Surrogate-model predictions

With surrogate HSE06, we obtain for the Mg_Al–Na_Al complex in sapphire (Al2O3) (remark: shallow levels aren't counted) a trap level E_t − E_v (-2/-3) of 2.37 eV.
With ML-HSE06, we obtain for N on As's site next to Zn on B's site in cubic BAs (space group F-43m) a complex binding energy (> 0 is attractive) for (N_As-Zn_B)′ formed from N_As^{×} + Zn_B′ of 1.1 eV.
Calculations on the Ag_Sn–Cl_i complex in tetragonal rutile SnO2 with ML-predicted HSE06 (remark: shallow levels aren't counted) yield a trap depth E_c − E_t (+2/+1) of 2.74 eV.
With estimated HSE06, we obtain for the La_Hf–Mn_i complex in monoclinic HfO2 a complex binding energy (> 0 is attractive) for (La_Hf-Mn_i)^{×} formed from La_Hf′ + Mn_i^{•} of 0.58 eV.
With ML-predicted HSE06, we obtain for Zn on Al's site next to interstitial N in wurtzite AlN (space group P63mc) a complex binding energy (> 0 is attractive) for (Zn_Al-N_i)′′ formed from Zn_Al′ + N_i′ of -0.47 eV.
Calculations on Si on Mo's site next to Ta on Mo's site in 2H-MoS2 (space group P63/mmc) with ML-estimated HSE06 yield a complex binding energy (> 0 is attractive) for neutral pair from neutral constituents of 0.02 eV.
With ML-predicted r2SCAN, we obtain for interstitial Al (Al_i) diffusion in zircon-type ZrSiO4 (q = +1) a migration barrier of 1.27 eV.
With surrogate HSE06, we obtain for the Mo_Ga–N_i complex in beta-Ga2O3 a complex binding energy (> 0 is attractive) for Fermi level at the host's own trapped hole's level of -2.35 eV.